{"compound": "tetragonal AuAg2Ga3", "space_group": "P4/mmm, No. 123", "method": "ML-r²SCAN", "C66 [GPa]": 19.9}